Machine-learning estimates, not calculations

## TiAl (101) (P4/mmm)/Pd4S (100) (P-421c) interface
ML-predicted r2SCAN+rVV10 results
work of interfacial separation: 4.68 J/m²

## Pca21 PtGeSe(010) on R-3 Ba2BiSbO6(01-12)
ML-predicted r2SCAN+rVV10 results
work of interfacial separation: 0.58 J/m²

## P63/mmc RhTe(10-10) on P4132 Ta3Al2C(110)
ML-predicted r2SCAN+rVV10 results
work of interfacial separation: 2.79 J/m²

## PtGe (001) (Pnma)/HfN (100) (Fm-3m) interface
ML-predicted r2SCAN+rVV10 results
work of interfacial separation: 2.11 J/m²

## Fdd2 Ba3P4(010) on Fm-3m Li2Te(111)
ML-predicted r2SCAN+rVV10 results
work of interfacial separation: 0.57 J/m²

## SiS2 (010) (Ibam)/TbN (100) (Fm-3m) interface
ML-predicted r2SCAN+rVV10 results
work of interfacial separation: 0.34 J/m²

## ZrW2 (111) (Fd-3m)/PbTe (110) (Fm-3m) interface
ML-predicted r2SCAN+rVV10 results
remark: this method failed a lab check: work of separation
work of interfacial separation: 2.19 J/m²

## NbIr (100) (P4/mmm)/ZrSiSe (001) (P4/nmm) interface
ML-predicted r2SCAN+rVV10 results
work of interfacial separation: 2.13 J/m²

## Ta2GaC (0001) (P63/mmc)/Sr2B2O5 (100) (P21/c) interface
ML-predicted r2SCAN+rVV10 results
remark: this method failed a lab check: work of separation
work of interfacial separation: 1.16 J/m²

## HfW2 (100) (Fd-3m)/Ir3Si4 (100) (Pnma) interface
ML-predicted r2SCAN+rVV10 results
work of interfacial separation: 4.58 J/m²

## Ti5Si4 (101) (P41212)/ScAuSn (110) (F-43m) interface
ML-predicted r2SCAN+rVV10 results
remark: this method failed a lab check: work of separation
work of interfacial separation: 2.63 J/m²

## CoSi2 (111) (Fm-3m)/VNi3 (112) (I4/mmm) interface
ML-predicted r2SCAN+rVV10 results
work of interfacial separation: 4.2 J/m²

## MoO2 (001) (P42/mnm)/SbI3 (01-12) (R-3) interface
ML-predicted r2SCAN+rVV10 results
remark: this method failed a lab check: work of separation
work of interfacial separation: 0.73 J/m²

## Pd (111) (Fm-3m)/ZnF2 (100) (P42/mnm) interface
ML-predicted r2SCAN+rVV10 results
remark: this method failed a lab check: work of separation
work of interfacial separation: 0.57 J/m²

## NiSi2 (110) (Fm-3m)/GeSe (001) (Pnma) interface
ML-predicted r2SCAN+rVV10 results
remark: this method failed a lab check: work of separation
work of interfacial separation: 0.7 J/m²

## CuTe (001) (Pmmn)/TiB (001) (Pnma) interface
ML-predicted r2SCAN+rVV10 results
work of interfacial separation: 1.5 J/m²

## Co2MnAl (111) (Fm-3m)/BAs (111)A (F-43m) interface
ML-predicted r2SCAN+rVV10 results
remark: this method failed a lab check: work of separation
work of interfacial separation: 3.75 J/m²

## P4/mmm TiAl(001) on I-42d SiO2(001)
ML-predicted r2SCAN+rVV10 results
remark: this method failed a lab check: work of separation
work of interfacial separation: 2.96 J/m²

## Ir4Si5 (10-1) (P21/m)/Os (0001) (P63/mmc) interface
ML-predicted r2SCAN+rVV10 results
work of interfacial separation: 4.29 J/m²

## Ti5Si4 (101) (P41212)/TiN (100) (Fm-3m) interface
ML-predicted r2SCAN+rVV10 results
work of interfacial separation: 2.43 J/m²

## TiSb2 (110) (I4/mcm)/CoPt (001) (P4/mmm) interface
ML-predicted r2SCAN+rVV10 results
work of interfacial separation: 3.4 J/m²

## ZnIn2Se4 (001) (I-4)/AgCl (100) (Fm-3m) interface
ML-predicted r2SCAN+rVV10 results
work of interfacial separation: 0.96 J/m²

## Ibam Ti6Ge5(010) on C2/m AlNbO4(110)
ML-predicted r2SCAN+rVV10 results
remark: this method failed a lab check: work of separation
work of interfacial separation: 1.5 J/m²

## La (111) (Fm-3m)/IrO2 (110) (P42/mnm) interface
ML-predicted r2SCAN+rVV10 results
work of interfacial separation: 5.25 J/m²

## TiAl3 (001) (I4/mmm)/AlSb (100) (F-43m) interface
ML-predicted r2SCAN+rVV10 results
remark: this method failed a lab check: work of separation
work of interfacial separation: 2.16 J/m²

## Mo2C (010) (Pbcn)/AlTi4N3 (0001) (P63/mmc) interface
ML-predicted r2SCAN+rVV10 results
work of interfacial separation: 5.06 J/m²

## MgAg (100) (Pm-3m)/LaAlO3 (01-12) (R-3c) interface
ML-predicted r2SCAN+rVV10 results
remark: this method failed a lab check: work of separation
work of interfacial separation: 1.25 J/m²

## Ca (100) (Fm-3m)/YCuS2 (100) (Pnma) interface
ML-predicted r2SCAN+rVV10 results
remark: this method failed a lab check: work of separation
work of interfacial separation: 1.2 J/m²

## Fm-3m LaS(100) on P63/mmc Zr(0001)
ML-predicted r2SCAN+rVV10 results
work of interfacial separation: 1.85 J/m²

## Ti2N (210) (P42/mnm)/NiSi2 (110) (Fm-3m) interface
ML-predicted r2SCAN+rVV10 results
work of interfacial separation: 3.28 J/m²

## I4/mcm Pt3Ge(211) on P63/mmc Hf(0001)
ML-predicted r2SCAN+rVV10 results
work of interfacial separation: 5.23 J/m²

## SrNb4O6 (001) (P4/mmm)/CoCr2O4 (100) (Fd-3m) interface
ML-predicted r2SCAN+rVV10 results
remark: this method failed a lab check: work of separation
work of interfacial separation: 2.53 J/m²